Estimates, from a fitted model

# ML-estimated indentation hardness [GPa]; ML-estimated enthalpy of formation [eV/atom]; ML-estimated melting point [K]; ML-estimated Debye characteristic temperature [K]; ML-estimated polycrystalline bulk modulus [GPa]
Lu3 O12 Sb5, 4.56 -2.40 1378 291 65
Pr2Ge2O7, 7.2 -2.89 1709 423 126
Sc1 Sr3, 0.53 0.06 980 160 16.7
Pt0.9Au0.1, 1.28 0.02 1819 236 272
Al1 Gd1 Si2, 4.39 -0.53 1442 364 84
Ti3Fe11IO22, 7.8 -2.04 1622 521 169
AsC12H8, 1.85 0.15 486 233 8.7
Bi12 Pt4 Sm1, 2.26 -0.32 932 143 81
O2 Si2 Sr1, 7.7 -2.02 1567 432 72
Fe0.7Ni0.3As, 7.6 -0.27 1223 402 134
Pd4 Sn1 Te3, 2.72 -0.46 1106 188 95
ScNi3B0.8C0.2, 9.8 -0.54 1573 443 177
Nb0.82Mo0.18, 2.10 -0.05 2418 290 184
N6 Ti5, 20.8 -1.67 2500 835 258
In1.8Ga0.2S3 (R-3m), 2.58 -0.76 1245 258 62
Ca3Mg8, 1.71 -0.10 934 374 31.7
Ag3 Bi1 Se3, 0.90 -0.20 825 127 32.1
H3 Sc1, 6.8 -0.52 1218 708 89
BTe, 2.72 -0.04 1227 257 37.9
Ag1 Ba1 Nd1 S3 (Pnma), 2.25 -1.87 1538 249 54
C5MgNbTaTiZr, 22.0 -0.74 2748 620 223
V5SiGa2, 9.6 -0.41 1758 474 162
Be2 C13 Pt10 W2, 11.5 0.19 1601 325 237
P12 Zr1, 5.5 -0.28 1058 381 41.6